Within ML-DFT-r2SCAN, a dilute Mn impurity in hexagonal hafnium metal (Hf) (space group P63/mmc) is found to have a solution enthalpy referenced to the pure solute element of 0.42 eV.
rhombohedral VW8In (space group R3m) was studied in ML-DFT-r2SCAN, where its predicted band gap Eg equals 0.00 eV.
Within ML-r2SCAN+rVV10 with HSE06 band edges, tetragonal V5Si3(110) deposited on zinc-blende ZnTe(111)A, fit 4 (remark: this method failed a lab check) is found to have a ΦBn of 1.04 eV.
amorphous Al48Ta25Y19Hf8 oxynitride with 19% N was studied in ML-r2SCAN+rVV10 (remark: a learned potential made the glass), where its E_form equals -2.97 eV per atom.
monoclinic TeBrO3F5 (space group P21/c) was studied in ML-r2SCAN+rVV10, where its mh* equals 12.5 m_e.
Within ML-DD-r2SCANH with spin-orbit coupling, monoclinic ordered Ba0.25Sr0.75Zr0.5Ti0.5S3 (space group P2/m) is found to have a predicted band gap Eg of 1.21 eV.
Within ML-DFT-r2SCAN, the (010) facet of monoclinic Cu2Ga2O5 (space group Pc) is found to have a specific surface energy of 1.22 J/m^2.
Within ML-r2SCAN+rVV10, bilayer FeBr2O6 (remark: this method failed a lab check) is found to have an ideal work of separation of 0.420 J/m^2.
amorphous Zr0.69Sr0.31O1.69 was studied in ML-r2SCAN+rVV10 (remark: a learned potential made the glass), where its density equals 5.06 g/cm3.
Mg4Si4Sb3P5 (space group P-3m1) was studied in ML-DFT-r2SCAN (remark: without LO-TO splitting), where its highest Γ-point phonon frequency equals 503 cm⁻¹.
a rhombohedral SnSb2Te4(0001)/cubic LaPd3(110) stack was studied in ML-r2SCAN+rVV10 (remark: this method failed a lab check), where its work of separation W_sep equals 1.75 J/m^2.
Within ML-r2SCAN+rVV10 with HSE06 band edges, In on Cd's site in Ag2CdSnS4 (space group I-42m) (remark: further charges may be stable) is found to have a (0/+1) donor level above the valence band of 1.27 eV.
amorphous In0.38Sn0.33Ga0.16Al0.13O1.665 was studied in ML-r2SCAN+rVV10 (remark: a learned potential made the glass), where its density equals 6.18 g/cm3.
Within ML-DFT-HSE06, monoclinic Na12Br3ClF12 (space group C2/m) is found to have a predicted band gap Eg of 3.28 eV.
tetragonal K2CaPbSe4 (space group I-42m) was studied in ML-r2SCAN+rVV10, where its mh* equals 1.51 m_e.
Within ML-DFT-r2SCAN, orthorhombic Mg2MnPt3 (space group Cmmm) is found to have an incompressibility of 149 GPa.
Within ML-HSE06 + spin-orbit coupling, InP/Hg0.25Cd0.1875Mg0.5625S0.75Te0.25 on InP(001) (remark: this method failed a lab check) is found to have a valence band offset Ev(first layer) − Ev(second layer) of 0.33 eV.
Within ML-DFT-r2SCAN, monoclinic Ti2Ga2CoW7N18F8 (space group Pm) is found to have a bare plasma frequency ωpl of 0.95 eV.
tetragonal CaMg30VO32 (space group P4/mmm) was studied in ML-r2SCAN+U, where its mh* equals 39 m_e.
Within ML-r2SCAN+rVV10, monoclinic Cs2Li2ThTe4 (space group C2/m) is found to have a mh* of 1.08 m_e.
Within ML-DFT-r2SCAN, tetragonal BaRhPdIn2 (space group P4/nmm) is found to have a bare plasma frequency ωpl of 3.89 eV.
a TaSe2 contact to TiS3 monolayer was studied in ML-r2SCAN+rVV10 with HSE06 band edges (remark: this method failed a lab check), where its ΦBn equals 0.79 eV.
amorphous In0.35Al0.33Zn0.32O1.34 was studied in ML-DFT-r2SCAN (remark: a learned potential made the glass), where its static k value equals 12.4.
Within ML-DFT-HSE06, triclinic LiLu2AgMg8S12 (space group P1) is found to have a predicted band gap Eg of 3.44 eV.